A fitted model's guesses (not calculations).

Y3CuO5 in P21/m
functional: ML-r²SCAN+rVV10
conduction-band effective mass: 1.05 m_0